# Properties predicted by machine learning for known or invented materials (not calculations)

compound	symmetry	system	method	remark	result
cubic TiPdIrZn	F4̄3m, cubic	-	ML-DFT (r2SCAN)	-	optical reflectivity R at 450 nm 48.9 %
Im-3m Mo(110) on P4/nmm LiOH(001)	-	-	ML-r2SCAN+rVV10 with HSE06 band edges	this method failed a lab check	EF − Ev at the interface 4.17 eV
La2Si3O3N4	R3m	-	ML-hybrid DFT (HSE06)	-	predicted electronic band gap Eg with SOC included 4.27 eV
film of MgCl₂(0001) on KNbO₃(100)	-	-	ML-r2SCAN+rVV10 with HSE06 band edges	-	conduction band discontinuity ΔEc (positive if higher in MgCl₂) 0.60 eV
cubic Mn₉Co₂Te₂P₈	F4̄3m, cubic	-	ML-DFT (r2SCAN)	-	Im ε_inter at ħω = 1 eV 22.5
C8H4YO4	P2/c	-	ML-r2SCAN+rVV10	-	Debye temperature from the first moment of the phonon density of states 1796 K
rhombohedral ScAl₃(BO₃)₄	R32, rhombohedral	-	ML-DFT (r2SCAN)	-	phonon band center 601 cm^-1
Ni₂SiO₄ olivine	-	-	ML-r2SCAN+U	-	vibrational free energy at 200 K 74.2 meV/atom
tetragonal K₂GeOSe₂	P4̄m2, tetragonal	-	ML-r2SCAN+rVV10 shifted to the HSE06 gap	-	Abbe number Vd 15.3
orthorhombic SrGdAl₃O₇	Cmm2, orthorhombic	-	ML-hybrid DFT (HSE06)	-	electronic polarizability αe 14.9 Å³ per formula unit
orthorhombic Ta₂Pt₃Se₈	Pbam, orthorhombic	at 300 K	ML-r2SCAN+rVV10	-	wave-like tunneling share of κL in percent 1.2
hexagonal Sr₂YPaO₆	P6₃mc, hexagonal	-	ML-DFT (r2SCAN)	-	Debye temperature from the first moment of the phonon density of states 530 K
SrGaH5	Pnma	-	ML-DFT (r2SCAN)	-	refraction index 1.92
monoclinic Li₇VAs₄	C2/c, monoclinic	(111̄)-oriented surface	ML-DFT (r2SCAN)	-	predicted Eg,surf 0.77 eV
rhombohedral Ba₂Ni₆CuP	R3̄m, rhombohedral	-	ML-DFT (r2SCAN)	-	absorption cross section per particle volume (C_abs/V) for a small sphere immersed in water, 400 to 700 nm 20.9 μm²/μm³
Sc2Cu2Sn	P4/mbm	-	ML-DFT (r2SCAN)	-	Im ε_inter at ħω = 0.75 eV 32.1
Ti₂N(101)–Rh(111) interface	-	-	ML-r2SCAN+rVV10	-	metal–substrate distance 1.87 Å
triclinic YAg₂GaS₄	P1, triclinic	-	ML-r2SCAN shifted to the HSE06 gap	-	real refractive index (589 nm) 2.71
hexagonal Zn₂Sn₃O₈	P6₃mc, hexagonal	-	ML-r2SCAN+U shifted to the HSE06 gap	-	real refractive index (589 nm) 1.97
Ag2BeTiS4	I-4	-	ML-r2SCAN shifted to the HSE06 gap	-	index of refraction along c at a wavelength of 589 nm 3.00
Y2BiSb	P4/mmm	-	ML-DFT (r2SCAN)	-	solar absorptance of an opaque sample 59.4 %
monoclinic Ag₉Hf₂O₈I	C2/m, monoclinic	-	ML-DFT (r2SCAN)	-	elastic stiffness constant C44 12.4 GPa
orthorhombic PdHg	Pnma, orthorhombic	-	ML-DFT (r2SCAN)	-	Im ε_inter at ħω = 1 eV 22.2
LaZrPd2As2	P-3m1	-	ML-DFT (r2SCAN)	-	T_Debye 280 K